Values estimated by a neural network for known or invented materials (not calculations):

Compound & Functional & Remark & Valence band offset E_v(film) − E_v(substrate) [eV] \\
\hline
F-43m GaSb (110)/Pmc21 AlInN2 (010) [wurtzite (10-10)] heterojunction & ML-r2SCAN+rVV10 with HSE06 band edges & - & 1.80 \\
Pnma MoO3 (100)/P-4m2 Si3Ge (112) [diamond structure (110)] heterojunction & ML-r2SCAN+rVV10 with HSE06 band edges & - & -2.60 \\
F-43m AlSb (110)/F-43m BeS (110) heterojunction & ML-r2SCAN+rVV10 with HSE06 band edges & - & 2.18 \\
R-3m Ge4As2Te7 (0001)/F-43m ZnS (110) heterojunction & ML-r2SCAN+rVV10 with HSE06 band edges & - & 1.94 \\
P21/c As2S3 (010)/R3m MoS2 (0001) heterojunction & ML-r2SCAN+rVV10 with HSE06 band edges & - & -0.58 \\
P21/c ZrO2 (110)/P-3m1 La2O3 (0001) heterojunction & ML-r2SCAN+rVV10 with HSE06 band edges & - & -0.24 \\
I41/amd ScVO4 (100)/Fdd2 PtF4 (110) heterojunction & ML-r2SCAN+rVV10 with HSE06 band edges & - & -0.18 \\
F-43m GaSb (110)/C2/m Ga4GeO8 (001) heterojunction & ML-r2SCAN+rVV10 with HSE06 band edges & - & 3.63 \\
P63/mmc MnTe(10-10) on Fm-3m BaO(100) & ML-r2SCAN+rVV10 with HSE06 band edges & - & -0.32 \\
R-3c GaF3(11-20) on C2/m Ga4GeO8(001) & ML-r2SCAN+rVV10 with HSE06 band edges & - & -2.76 \\
Cmc21 Rb2Se3 (110)/P42/mmc PtS (101) heterojunction & ML-r2SCAN+rVV10 with HSE06 band edges & - & -0.27 \\
Cmce P (010)/P-3m1 PtS2 (0001) heterojunction & ML-r2SCAN+rVV10 with HSE06 band edges & - & 0.90 \\
I41/amd LuVO4(110) on Immm Rb2PtS2(011) & ML-r2SCAN+rVV10 with HSE06 band edges & - & -3.77 \\
Pnma SrSnO3 (010)/P4/nmm NaMgAs (001) heterojunction & ML-r2SCAN+rVV10 with HSE06 band edges & - & -2.51 \\
Pnma Ca2GeO4 (100)/I-42d CuGaS2 (110) heterojunction & ML-r2SCAN+rVV10 with HSE06 band edges & - & -2.17 \\
P63/mmc CuScO2 (10-10)/R3m KBrO3 (11-20) heterojunction & ML-r2SCAN+rVV10 with HSE06 band edges & - & 2.55 \\
P-3m1 TiS2 (0001)/Pnnm InS (010) heterojunction & ML-r2SCAN+rVV10 with HSE06 band edges & - & 0.78 \\
P63/mmc InGaO3 (0001)/Fm-3m NaBr (100) heterojunction, lattice match 2 & ML-r2SCAN+rVV10 with HSE06 band edges & - & -1.03 \\
P42/mnm ZnF2(100) on P63/mmc MoSe2(0001) & ML-r2SCAN+rVV10 with HSE06 band edges & - & -4.71 \\
P-31m SrSb2O6 (10-12)/P-3m1 SnSe2 (0001) heterojunction & ML-r2SCAN+rVV10 with HSE06 band edges & - & -1.93 \\
R3m GeTe (11-20)/R-3m CaCN2 (01-12) heterojunction & ML-r2SCAN+rVV10 with HSE06 band edges & - & 1.90 \\
P63/mmc MoTe2 (0001)/C2/c BiO2 (111) heterojunction & ML-r2SCAN+rVV10 with HSE06 band edges & - & 1.74 \\
P-31m CaSb2O6(10-11) on Fm-3m MgS(100) & ML-r2SCAN+rVV10 with HSE06 band edges & - & -2.36 \\
Fm-3m Cs2PbCl6(111) on P63/mmc Na3P(0001) & ML-r2SCAN+rVV10 with HSE06 band edges & - & -2.06 \\
Fm-3m Xe (110)/Fd-3m Si (110) heterojunction, lattice match 2 & ML-r2SCAN+rVV10 with HSE06 band edges & - & -2.95 \\
P-31m Li2ZrF6(10-10) on Pmn21 Cu3PSe4(010) & ML-r2SCAN+rVV10 with HSE06 band edges & - & -5.23 \\
P42/nmc ZrO2 (001)/Fm-3m Cs2SnCl6 (111) heterojunction & ML-r2SCAN+rVV10 with HSE06 band edges & - & -0.11 \\
P-3m1 MgO2H2 (0001)/P-3m1 La2O3 (0001) heterojunction & ML-r2SCAN+rVV10 with HSE06 band edges & - & -0.58 \\
Pnma GdGaO3 (110)/Pmc21 AlGaN2 (010) [wurtzite (10-10)] heterojunction & ML-r2SCAN+rVV10 with HSE06 band edges & 4f levels left out & -1.36 \\
P21/m ZrS3 (001)/P-3m1 SrMg2N2 (0001) heterojunction & ML-r2SCAN+rVV10 with HSE06 band edges & - & -1.21 \\
F-43m BP(110) on P-4m2 InGaAs2(001) [zincblende (100)], fit 2 & ML-r2SCAN+rVV10 with HSE06 band edges & - & -0.52 \\
I-42d AgGaS2 (101)/F-43m CuI (100) heterojunction, lattice match 2 & ML-r2SCAN+rVV10 with HSE06 band edges & - & -0.94 \\